Throughout this document, values are a machine-learned model's estimates of what the named functional would produce, not calculations or measurements. Some random noise has been added.

The ML-predicted DFT (r2SCAN) prediction for the relaxed interfacial work of separation of Ni2Si(100) (Co2Si structure) covered first with 6.4 atoms of oxygen per square nanometre and then with Ta(110) (remark: not checked against measurements) is 1.4 J m⁻².
Next is an interface between Nb and Si(110) containing a single magnesium atom replacing Si (remark: an idealized interface), where ML-predicted DFT (r2SCAN) puts the interfacial segregation energy at -3.06 eV.
Estimated relaxed interfacial work of separation for In(101) bonded to TiSi(210) (FeB structure) with 1.2e15 atoms/cm² of fluorine in between (remark: this method has passed no lab check, and failed one on pairs that react) (ML-predicted r2SCAN+rVV10): 0.8 J m⁻².
In the case of an extra chromium atom between lattice sites bound to the dopant-decorated vacancy N3V in germanium, the trapping energy (energy released when the neutral cluster binds one more neutral interstitial) from ML-predicted hybrid DFT (HSE06) is about 2.9 eV.
Property: binding energy (positive if they attract) (between neutral defects); system: the Mg$_\text{Ge}$–Cl$_\text{i}$ center in diamond-cubic germanium; ML-predicted hybrid DFT (HSE06) value: 1.7 eV.
For the In(101)/Sr-terminated SrMoO3(001) (cubic perovskite structure) interface after the addition of 0.50 ML of chlorine (remark: not checked against measurements), the relaxed interfacial work of separation expected from ML-predicted DFT (r2SCAN) is 0.0 J m⁻².
At the ML-predicted DFT (r2SCAN) level, the interfacial dopant segregation energy for the boron-on-Si substitution at the Si(110) face beneath a layer of Y (remark: an idealized interface) is -1.64 eV.
Here the separation energy per unit area (after relaxation, impurity kept on the side that minimizes the energy) for Ta2C(0001) (anti-CdI2 structure) covered first with hydrogen at a dose of 3.3e14 cm^-2 and then with Cr(110) (remark: not checked against measurements) is given by ML-predicted DFT (r2SCAN) as 5.16 J m⁻².
ML-predicted DFT (r2SCAN) interfacial work of separation (both surfaces relaxed, impurity retained by the one that binds it more strongly) for the TiAl(101)-on-NiSi2(111) (fluorite structure) interface carrying a sheet density of 9.0e14 phosphorus atoms per cm² (remark: not checked against measurements): 1.2 J m⁻².
As for a Bi–Mn defect pair (Bi(Ge)–Mn(i)) in zinc-blende Si0.5Ge0.5 (F-43m, atomically ordered alloy), the pair binding energy (neutral pair from neutral constituents, positive means attraction) with ML-predicted hybrid DFT (HSE06) comes out at 0.1 eV.
Note on a single copper interstitial bound to the Zn2V cluster in diamond cubic Si: trapping energy (energy released when the neutral cluster binds one more neutral interstitial) with ML-predicted hybrid DFT (HSE06) is 2.5 eV.
With ML-predicted DFT (r2SCAN), the best-site segregation energy for one zirconium atom in an interstitial position where a-Zr0.9Al0.1O1.95 meets Si(001) (remark: an idealized interface; a learned potential made the glass) is -0.66 eV.
For the calcium-iron pair (Ca_C–Fe_C) in diamond (C), the association energy for neutral pair from neutral constituents (energy cost of separating the pair) expected from ML-predicted hybrid DFT (HSE06) is about 3.31 eV.
